# Properties predicted by machine learning for materials that may not exist

Task: estimate the ML-r2SCAN with HSE06's shift result for Sb19Na46Se35 glass (remark: a learned potential made the glass; this method failed a lab check).
Answer: predicted E_g (Tauc) 1.7 eV

Task: estimate the ML-r2SCAN with HSE06's shift result for 44.9Al2O3–43.5SiO2–11.6TiO2 glass (mol%) (remark: a learned potential made the glass; this method failed a lab check).
Answer: predicted E_g (Tauc) 4.4 eV